Properties predicted by machine learning for real and hypothetical materials (not calculations):

Compound, Functional, Remark, Formation energy [eV/atom]
amorphous Ta48B35Zr17, ML-r²SCAN, a learned potential made the glass, -0.25
glassy SiAlTiOx (Si:Al:Ti = 45:43:12), ML-r²SCAN+rVV10, a learned potential made the glass, -3.07
amorphous Co51B38Sc11, ML-r²SCAN, a learned potential made the glass, -0.18
"glassy Zr–Ta–Cr–Si (17 at.% Zr, 11 at.% Ta, 11 at.% Cr and 61 at.% Si)", ML-r²SCAN, a learned potential made the glass, -0.21
"glassy Hf–Mo–Si (40 at.% Hf, 16 at.% Mo and 44 at.% Si)", ML-r²SCAN, a learned potential made the glass, -0.45
"glassy Te-Al-Zr-O-N (cation ratio Te:Al:Zr = 40:32:28, N/(N+O) = 0.42)", ML-r²SCAN+rVV10, a learned potential made the glass, -1.85
glassy HfZrAlSiOx (Hf:Zr:Al:Si = 35:31:26:8), ML-r²SCAN+rVV10, a learned potential made the glass, -3.52
glassy germanium lutetium oxide (Lu/(Ge+Lu) = 0.1), ML-r²SCAN+rVV10, a learned potential made the glass, -1.88
amorphous Co52Bi37Hf11 oxide, ML-r²SCAN+rVV10, a learned potential made the glass, -1.80
amorphous Bi65Ta31V4 oxide, ML-r²SCAN+rVV10, a learned potential made the glass, -2.07
glassy ZnBOx (Zn:B = 72:28), ML-r²SCAN+rVV10, a learned potential made the glass, -1.88
glassy tantalum lead oxide (Pb/(Ta+Pb) = 0.11), ML-r²SCAN+rVV10, a learned potential made the glass, -2.92
"a-Al–Nb–Pd (62 at.% Al, 32 at.% Nb and 6 at.% Pd)", ML-r²SCAN, a learned potential made the glass, -0.19
glassy SiZrTaPbOx (Si:Zr:Ta:Pb = 49:42:5:4), ML-r²SCAN+rVV10, a learned potential made the glass, -3.19
"glassy C:H (5 at.% H, 2.563 g/cc)", ML-r²SCAN+rVV10, a learned potential made the glass, 0.57
glassy zirconium tellurium germanium oxide (Zr₀.₄₃Te₀.₃₂Ge₀.₂₅O₂), ML-r²SCAN+rVV10, a learned potential made the glass, -2.36